Machine-learning estimates, not calculations

{"formula": "Pm-3m ZrRu(110) on P-421c Pd4Se(100)", "xc": "ML-estimated r²SCAN+rVV10", "ideal work of separation (W_sep) [J m-2]": 4.3}